Surrogate-model predictions

We ran surrogate r2SCAN+rVV10 on C15 PrMg₂(111) with a trigonal Ti₃O(10-10) overlayer and found that its work of separation is 2.32 J/m^2.